Machine-learning estimates, not calculations

According to estimated hybrid DFT (HSE06), magnesium on the hafnium site complexed with a vanadium interstitial in ferroelectric orthorhombic hafnium dioxide has a complex binding energy for (Mg$_{Hf}$-vanadium$_{i}$)[5-] formed from Mg$_{Hf}$[2-] + vanadium$_{i}$[3-] (energy cost of separating the pair) of -0.6 eV.
According to surrogate HSE06, Bi migration by the vacancy mechanism in SiC (space group F-43m) (3C, on C's site, paired with a vacancy of C, charge -2) has an energy barrier for diffusion (excluding formation) of 4.73 eV.